Learned estimates of DFT results (not calculations)

[ML-r2SCAN] W2NiRuSn2 (#122): elastic constant C12 = 145 GPa
[ML-r2SCAN] CaPtSc (#189): wavelength of the dip in R(λ) = 398 nm
[ML-r2SCAN] Sc6CoRu (#139): electrical resistivity times electron MFP = 26.9 ×10⁻¹⁶ Ω m²
[ML-r²SCAN with HSE06 band edges] CaSi2O5 (C2/c), Al on Si's site, in the growth that favours it most (remark: further charges may be stable): E_form at the VBM (q = 0) = 1.69 eV